Machine-learning estimates for known or invented materials (not simulated directly)

ML-r2SCAN predicts that BiAsO4 (021) in Cmcm has a VBM depth below vacuum of 7.06 eV.
ML-r2SCAN gives the (131) surface of Na3CsHf2S6 in C2/m a VBM depth below vacuum of 5.09 eV.
ML-r2SCAN predicts that InHg2NaS4 (110) in I-42m has a VBM depth below vacuum of 6.07 eV.
ML-r2SCAN gives Zn3BaK4P4 (11-2) in Cm a VBM depth below vacuum of 2.89 eV.
ML-r2SCAN gives HoBa2SbO6 (331) in Fm-3m (remark: 4f levels left out) a VBM depth below vacuum of 4.58 eV.
ML-r²SCAN+rVV10 gives Sc3YTe6 (30-1) in P21/m a VBM depth below vacuum of 5.37 eV.
ML-r2SCAN gives Bi4Cu3Nd3Ba3Se9S6 (001) in P-1 (remark: 4f levels left out) a VBM depth below vacuum of 5.05 eV.
ML-r²SCAN+rVV10 predicts that the (11-5) surface of YSb3Se6 in Pm has a VBM depth below vacuum of 5.36 eV.
ML-r2SCAN gives Cr3NiNa3S8 (10-14) in R-3m a VBM depth below vacuum of 5.05 eV.
ML-r2SCAN gives CdCs2Se2 (010) in Ibam a VBM depth below vacuum of 3.64 eV.
ML-r²SCAN+rVV10 gives CuCsTe2 (001) in C2/m a VBM depth below vacuum of 3.15 eV.
ML-r2SCAN gives the (011) surface of Zr2ON2 in Fddd a VBM depth below vacuum of 5.38 eV.
ML-r2SCAN gives Cd3As2O8 (11-2) in P21/c a VBM depth below vacuum of 7.48 eV.
ML-r²SCAN+rVV10 gives InLiSi2O6 (210) in Pbca a VBM depth below vacuum of 7.23 eV.
ML-r2SCAN predicts that the (121) surface of PrLuO3 in Pnma (remark: 4f levels left out) has a VBM depth below vacuum of 5.73 eV.
ML-r2SCAN predicts that CaMgTe2O6 (100) in Pa-3 has a VBM depth below vacuum of 6.09 eV.